## CaReO4F·2H2O (Cmcm)
ML-r2SCAN results
average electron effective mass: 3.8 m_e

## MgCa26F54 (Fm-3m, No. 225)
ML-r2SCAN results
estimated energy band gap: 7.53 eV